According to ML-r2SCAN+rVV10, Ag3Sn (100) [Pmmn]/La2O2Te (103) [I4/mmm], fit 4 (remark: this method failed a lab check) has a work of separation of 0.79 J/m2. According to ML-r2SCAN+rVV10, P-4m2 AlInAs2(100) [zincblende (110)] on Pm-3m Pd3Sn(111) (remark: this method failed a lab check) has a work of separation of 2.00 J/m2. According to ML-r2SCAN+rVV10, ScPt (110) [Pm-3m]/NbP (001) [I41md] (remark: this method failed a lab check) has a work of separation of 3.45 J/m2. At the ML-r2SCAN+rVV10 level, PrMg2 (100) [Fd-3m]/Ba3GeO (010) [Pnma] (remark: this method failed a lab check) shows a work of separation of 1.14 J/m2. According to ML-r2SCAN+rVV10, P63/mmc WS2(0001) on I4/m Ti5S4(100), fit 3 (remark: this method failed a lab check) has a work of separation of 0.44 J/m2. At the ML-r2SCAN+rVV10 level, ThOSe (001) [P4/nmm]/K2O (110) [Fm-3m] (remark: this method failed a lab check) shows a work of separation of 0.51 J/m2. At the ML-r2SCAN+rVV10 level, Co2FeSi (110) [Fm-3m]/CuAlS2 (110) [I-42d] (remark: this method failed a lab check) shows a work of separation of 1.58 J/m2. According to ML-r2SCAN+rVV10, LiPb (01-12) [R-3m]/InGaP2 (112) [P-4m2] [zincblende (110)], fit 2 (remark: this method failed a lab check) has a work of separation of 0.89 J/m2. According to ML-r2SCAN+rVV10, NbGe2 (0001) [P6222]/RuTe2 (111) [Pa-3] (remark: this method failed a lab check) has a work of separation of 2.02 J/m2. According to ML-r2SCAN+rVV10, VIr3 (100) [Pm-3m]/Y3Al5O12 (110) [Ia-3d] (remark: this method failed a lab check) has a work of separation of 2.46 J/m2. At the ML-r2SCAN+rVV10 level, P2/c ZnWO4(010) on R-3m TlBiTe2(0001) (remark: this method failed a lab check) shows a work of separation of 0.31 J/m2. According to ML-r2SCAN+rVV10, Fm-3m TaC(100) on Cmcm ZrSi2(001) (remark: this method failed a lab check) has a work of separation of 1.84 J/m2.